Q: What does ML-r2SCAN give for VAg2SrS4 (#23)?
A: The vibrational free energy (200 K) is -0.9 meV/atom.

Task: estimate the ML-r2SCAN result for Ti24Fr2CO53 (#1).
Answer: vibrational free energy (200 K) 64.1 meV/atom

Task: estimate the ML-r2SCAN result for CaNaAsO4 (#62).
Answer: vibrational free energy (200 K) 55.7 meV/atom

Q: What does ML-r2SCAN+rVV10 give for Ca2SnTe3 (Immm)?
A: The vibrational free energy (200 K) is -16.7 meV/atom.